Na3BP2 (P2_1/c), Sr dopant on a Na site (Sr(Na)) | ML-HSE06 (remark: further charges may be stable) | (0/-1) acceptor level above the valence band: 2.38 eV
Cs3InP2 (P-1), Te on P's site | ML-r2SCAN with HSE06 band edges (remark: further charges may be stable) | (0/-1) acceptor level above the valence band: 1.27 eV
La2MoO6 (P-1), Ir dopant on a Mo site (Ir(Mo)) | ML-r2SCAN with HSE06 band edges (remark: further charges may be stable) | (0/-1) acceptor level above the valence band: 1.61 eV
strontium pyrovanadate (Sr2V2O7) (C2/m), Si dopant on a vanadium site (Si(V)) | ML-HSE06 (remark: further charges may be stable) | (0/-1) acceptor level above the valence band: 1.49 eV
silicon nitride (Si3N4) (R-3), S dopant on a N site (S(N)) | ML-r²SCAN (remark: further charges may be stable) | (0/-1) acceptor level above the valence band: 4.31 eV
Ba8Al10O5(BO3)12 (P-1), Cl dopant on an O site (Cl(O)) | ML-r2SCAN with HSE06 band edges (remark: further charges may be stable) | (0/-1) acceptor level above the valence band: 4.86 eV
Ga2GeSe (I-42d), B dopant on a Ge site (B(Ge)) | ML-HSE06 (remark: further charges may be stable) | (0/-1) acceptor level above the valence band: 0.02 eV
Be(O3)2 (P2_1/c), vacancy on the O sublattice (V(O)) | ML-HSE06 (remark: further charges may be stable) | (0/-1) acceptor level above the valence band: 2.39 eV
HgGa4As4Se (R3m), N dopant on an As site (N(As)) | ML-r2SCAN+rVV10 with HSE06 band edges (remark: further charges may be stable) | (0/-1) acceptor level above the valence band: 0.87 eV
Ag2GeO3 (P212121), Bi on O's site | ML-HSE06 (remark: further charges may be stable) | (0/-1) acceptor level above the valence band: 1.21 eV
BaGe2O3 (R32), K dopant on a Ba site (K(Ba)) | ML-r2SCAN with HSE06 band edges (remark: further charges may be stable) | (0/-1) acceptor level above the valence band: 0.13 eV
BaSr(CO3)2 (P21/m), N on O's site | ML-HSE06 (remark: further charges may be stable) | (0/-1) acceptor level above the valence band: 2.70 eV
Ca3Ga2P4 (C2/c), Co dopant on a Ga site (Co(Ga)) | ML-HSE06 (remark: further charges may be stable) | (0/-1) acceptor level above the valence band: 0.01 eV
lanthanum diselenide (LaSe2) (P2_1/c), F dopant on a Se site (F(Se)) | ML-r2SCAN+rVV10 with HSE06 band edges (remark: further charges may be stable) | (0/-1) acceptor level above the valence band: 0.13 eV
BiSbSe3 (R3m), C dopant on a Sb site (C(Sb)) | ML-r2SCAN+rVV10 with HSE06 band edges (remark: further charges may be stable) | (0/-1) acceptor level above the valence band: 0.03 eV
C14H18N2OS (P-1), Co dopant on a H site (Co(H)) | ML-r2SCAN with HSE06 band edges (remark: further charges may be stable) | (0/-1) acceptor level above the valence band: 3.11 eV
Cd4TeSeS2 (I-42m), vacancy on the Cd sublattice (V(Cd)) | ML-r2SCAN+rVV10 with HSE06 band edges (remark: further charges may be stable) | (0/-1) acceptor level above the valence band: 0.78 eV
Cd2SnSiP4 (I-4), Al dopant on a Sn site (Al(Sn)) | ML-DD-RSH-CAM (remark: further charges may be stable) | (0/-1) acceptor level above the valence band: 0.02 eV
KLaTe2 (R-3m), vanadium dopant on a La site | ML-r2SCAN+rVV10 with HSE06 band edges (remark: further charges may be stable) | (0/-1) acceptor level above the valence band: 1.20 eV
Mg2CdP2 (I-42d), Li dopant on a Mg site (Li(Mg)) | ML-r2SCAN+rVV10 with HSE06 band edges (remark: further charges may be stable) | (0/-1) acceptor level above the valence band: 0.13 eV
ordered CdTe0.25S0.75 (P-43m), vacancy on the Cd sublattice (V(Cd)) | ML-HSE06 (remark: further charges may be stable) | (0/-1) acceptor level above the valence band: 0.81 eV
CdZn4Te4S (Imm2), Ni dopant on a Cd site (Ni(Cd)) | ML-r2SCAN+rVV10 with HSE06 band edges (remark: further charges may be stable) | (0/-1) acceptor level above the valence band: 1.18 eV
Zn2GaAsN4 (I-4), antisite N on the Zn sublattice (N(Zn)) | ML-r2SCAN with HSE06 band edges (remark: further charges may be stable) | (0/-1) acceptor level above the valence band: 2.33 eV
CsAlTeSe (R3), Cs vacancy | ML-DD-RSH-CAM (remark: further charges may be stable) | (0/-1) acceptor level above the valence band: 0.82 eV